Estimates for ideal, clean interfaces

Q: What does ML-predicted r2SCAN+rVV10 give for Pnma Sr3SiO(100) covered by Cmcm Fe3Al2Si4(010) (remark: this method failed a lab check: work of separation)?
A: The work of separation is 1.54 J/m².

Task: estimate the ML-predicted r2SCAN+rVV10 result for P63/mmc Ta3AlC2(0001) on Fm-3m K2Pt(111) (remark: this method failed a lab check: work of separation).
Answer: work of separation 2 J/m²

Q: What does ML-predicted r2SCAN+rVV10 give for P6_3/mcm Mn5Ge3(10-10) covered by Pm-3m TmAu(100)?
A: The work of separation is 2.76 J/m².

Q: What does ML-predicted r2SCAN+rVV10 give for Fm-3m RbBr(110) covered by Fd-3m NdPt2(110) (remark: this method failed a lab check: work of separation)?
A: The work of separation is 0.61 J/m².

Q: What does ML-predicted r2SCAN+rVV10 give for Fm-3m CaSe(100) on I-42d CdSnAs2(100)?
A: The work of separation is 0.33 J/m².

Task: estimate the ML-predicted r2SCAN+rVV10 result for Be(0001) on ThO2(111) (fluorite structure) (remark: this method failed a lab check: a work of adhesion's change between two substrates).
Answer: work of separation 1.04 J/m²

Q: What does ML-predicted r2SCAN+rVV10 give for P6_3/mmc V2AlC(0001) covered by P2_13 PdGa(100)?
A: The work of separation is 3.81 J/m².

Q: What does ML-predicted r2SCAN+rVV10 give for P6_3mc PbI2(0001) [4H polytype] covered by Pm-3m YAg(111) (remark: this method failed a lab check: work of separation)?
A: The work of separation is 0.87 J/m².

Q: What does ML-predicted r2SCAN+rVV10 give for P4_2/mnm MnF2(110) covered by Cmcm Pd3Te2(110) (remark: this method failed a lab check: work of separation)?
A: The work of separation is 0.52 J/m².

Q: What does ML-predicted r2SCAN+rVV10 give for Cmcm Hf3AlN(010) covered by Fm-3m Al(111)?
A: The work of separation is 3.39 J/m².

Task: estimate the ML-predicted r2SCAN+rVV10 result for P6_3/mmc WSe2(0001) covered by P4_2/mnm TiO2(101).
Answer: work of separation 0.34 J/m²

Task: estimate the ML-predicted r2SCAN+rVV10 result for Fd-3m C(100) covered by R-3m MgB9N(01-15).
Answer: work of separation 4.66 J/m²

Task: estimate the ML-predicted r2SCAN+rVV10 result for C2/m Nb2Se(001) covered by Pm-3m LiTl(110).
Answer: work of separation 1.02 J/m²

Task: estimate the ML-predicted r2SCAN+rVV10 result for F-43m CdTe(110) covered by F-43m ErNiSb(110).
Answer: work of separation 1.45 J/m²

Task: estimate the ML-predicted r2SCAN+rVV10 result for P-6m2 MoP(10-11) on P63/mmc Zr2N2S(0001) (remark: this method failed a lab check: work of separation).
Answer: work of separation 2.46 J/m²

Task: estimate the ML-predicted r2SCAN+rVV10 result for Fm-3m BaO(100) covered by Fd-3m SrPd2(100) (remark: this method failed a lab check: work of separation).
Answer: work of separation 1.33 J/m²

Q: What does ML-predicted r2SCAN+rVV10 give for Fd-3m HfMo2(100) on Cmce Ga(001)?
A: The work of separation is 4.02 J/m².

Task: estimate the ML-predicted r2SCAN+rVV10 result for P6_3/mcm Sc5Ge3(10-10) covered by P6/mmm AlB2(10-11).
Answer: work of separation 3.32 J/m²

Q: What does ML-predicted r2SCAN+rVV10 give for Fd-3m Ge(100) on Fm-3m K2O(111)?
A: The work of separation is 0.52 J/m².

Task: estimate the ML-predicted r2SCAN+rVV10 result for P-3m1 CaMg2N2(10-11) on I4/mcm RbN3(112).
Answer: work of separation 0.52 J/m²

Q: What does ML-predicted r2SCAN+rVV10 give for I4/mcm Pt3Ge(112) covered by Pmmn RuB2(110)?
A: The work of separation is 3.7 J/m².

Task: estimate the ML-predicted r2SCAN+rVV10 result for P-42_1m BaSe3(001) covered by Fm-3m Cu(100) (remark: this method failed a lab check: work of separation).
Answer: work of separation 2.06 J/m²

Task: estimate the ML-predicted r2SCAN+rVV10 result for ZnF2(100) with a Ta(110) overlayer (remark: this method has passed no lab check, and failed one on pairs that react).
Answer: work of separation 2.32 J/m²

Q: What does ML-predicted r2SCAN+rVV10 give for Na2O(110) with a Mo(110) overlayer (remark: this method failed a lab check: a work of adhesion's change between two substrates)?
A: The work of separation is 1.51 J/m².